Estimated by a model fitted to DFT

When Mn on Si's site next to P on Si's site in beta-Si3N4 (space group P63/m) is calculated with surrogate HSE06, the binding energy (positive if they attract) (Mn_Si(-2) + P_Si(-1) → Mn_Si–P_Si(-3)) is -0.26 eV.
When a complex of an interstitial Na atom and a substitutional S impurity at the Si site in 4H-SiC is calculated with ML-predicted HSE06, the binding energy (positive if they attract) (S_Si(+1) + Na_i(+1) → S_Si–Na_i(+2)) is -0.14 eV.
We ran ML-predicted HSE06 on a complex of an interstitial N atom and a substitutional Al impurity at the Ga site in CuAu-I ordered In0.5Ga0.5As (space group P-4m2, tetragonal) (compositionally ordered alloy) and found that its binding energy (positive if they attract) (Fermi level at the valence band's top) is 0.34 eV.
When a complex of an interstitial vanadium atom and a substitutional Y impurity at the B site in zinc-blende BN is calculated with surrogate HSE06, the binding energy (positive if they attract) (Y_B(0) + vanadium_i(-1) → Y_B–vanadium_i(-1)) is 1.46 eV.
We ran ML-estimated HSE06 on a complex of a substitutional Y impurity at the Ga site and a substitutional Cu impurity at the Ga site in GaAs and found that its binding energy (positive if they attract) (Cu_Ga(-2) + Y_Ga(0) → Cu_Ga–Y_Ga(-2)) is 0.08 eV.
When a complex of an interstitial Ni atom and an interstitial F atom in bixbyite In2O3 (space group Ia-3, cubic) is calculated with surrogate HSE06, the binding energy (positive if they attract) (F_i(0) + Ni_i(+2) → F_i–Ni_i(+2)) is 0.2 eV.
When Ga on Zn's site next to Mg on Zn's site in wurtzite ZnO (space group P63mc) is calculated with ML-predicted HSE06, the binding energy (positive if they attract) (Fermi level at the valence band's top) is -0.02 eV.
We ran ML-estimated HSE06 on a complex of a vacant Al site and a substitutional Se impurity at the N site in AlN and found that its binding energy (positive if they attract) (Se_N(+1) + v_Al(-3) → Se_N–v_Al(-2)) is 3.45 eV.
We ran estimated HSE06 on a complex of a substitutional Se impurity at the O site and a substitutional K impurity at the Hf site in monoclinic HfO2 and found that its binding energy (positive if they attract) (K_Hf(-3) + Se_O(0) → K_Hf–Se_O(-3)) is 0.71 eV.
When a complex of a substitutional P impurity at the Si site and a substitutional As impurity at the O site in α-quartz SiO2 (space group P3221, trigonal) is calculated with estimated HSE06, the binding energy (positive if they attract) (Fermi level at the conduction band's bottom) is 0.9 eV.
We ran ML-predicted HSE06 on In on Ge's site next to Zn on Ge's site in diamond-cubic Ge (space group Fd-3m) and found that its binding energy (positive if they attract) (In_Ge(-1) + Zn_Ge(-2) + h⁺ → In_Ge–Zn_Ge(-2)) is -0.27 eV.
When a complex of a substitutional vanadium impurity at the Ge site and a substitutional Sb impurity at the Si site in zinc-blende Si0.5Ge0.5 (space group F-43m, cubic) (compositionally ordered alloy) is calculated with surrogate HSE06, the binding energy (positive if they attract) (Sb_Si(+1) + vanadium_Ge(-1) → Sb_Si–vanadium_Ge(0)) is 0.82 eV.
When a complex of a substitutional Na impurity at the Ge site and a substitutional Ga impurity at the Ge site in argutite (GeO2) is calculated with ML-HSE06, the binding energy (positive if they attract) (Fermi level at the conduction band's bottom) is -1.2 eV.
We ran ML-predicted HSE06 on a complex of a substitutional Si impurity at the Ga site and a substitutional P impurity at the Ga site in monoclinic Ga2O3 and found that its binding energy (positive if they attract) (Fermi level at the conduction band's bottom) is 0.21 eV.
When a complex of an interstitial Fe atom and a substitutional Hf impurity at the Zr site in monoclinic ZrO2 (space group P21/c, monoclinic) is calculated with surrogate HSE06, the binding energy (positive if they attract) (Hf_Zr(0) + Fe_i(-1) → Hf_Zr–Fe_i(-1)) is 0.09 eV.
When a complex of an interstitial K atom and Mg on a lattice site in C (space group Fd-3m, cubic) is calculated with ML-HSE06, the binding energy (positive if they attract) (Fermi level at the conduction band's bottom) is 3.24 eV.
When a complex of a substitutional W impurity at the Sr site and a substitutional Fe impurity at the Ti site in tetragonal SrTiO3 (space group I4/mcm, tetragonal) is calculated with ML-predicted HSE06, the binding energy (positive if they attract) (Fe_Ti(-1) + W_Sr(+4) → Fe_Ti–W_Sr(+3)) is 0.3 eV.
We ran ML-predicted HSE06 on a complex of a vacant O site and a substitutional K impurity at the Hf site in ordered Hf0.5Zr0.5O2 (space group Pc, monoclinic) (compositionally ordered alloy) and found that its binding energy (positive if they attract) (K_Hf(-3) + v_O(-2) → K_Hf–v_O(-5)) is 0.02 eV.
When a complex of an interstitial Co atom and a substitutional In impurity at the Ga site in GaN is calculated with surrogate HSE06, the binding energy (positive if they attract) (In_Ga(0) + Co_i(+2) → In_Ga–Co_i(+2)) is 0.02 eV.
When a complex of an interstitial Ni atom and a substitutional Cd impurity at the Zn site in zinc-blende ZnS (space group F-43m, cubic) is calculated with ML-predicted HSE06, the binding energy (positive if they attract) (Cd_Zn(0) + Ni_i(0) → Cd_Zn–Ni_i(0)) is 0.2 eV.
We ran ML-estimated HSE06 on a complex of Se on a lattice site and Pd on a lattice site in Si and found that its binding energy (positive if they attract) (Pd_Si(-1) + Se_Si(+1) → Pd_Si–Se_Si(0)) is 1.48 eV.
We ran ML-estimated HSE06 on a complex of a substitutional Zn impurity at the Sn site and a substitutional Mo impurity at the Sn site in rutile SnO2 (space group P42/mnm, tetragonal) and found that its binding energy (positive if they attract) (Mo_Sn(+2) + Zn_Sn(-1) → Mo_Sn–Zn_Sn(+1)) is 1.53 eV.
We ran ML-predicted HSE06 on P on Sn's site next to interstitial Li in α-SnO (space group P4/nmm) and found that its binding energy (positive if they attract) (P_Sn(+1) + Li_i(+1) → P_Sn–Li_i(+2)) is 0.17 eV.
We ran ML-HSE06 on C on P's site next to Fe on In's site in zinc-blende InP (space group F-43m) and found that its binding energy (positive if they attract) (C_P(-1) + Fe_In(-1) → C_P–Fe_In(-2)) is -0.48 eV.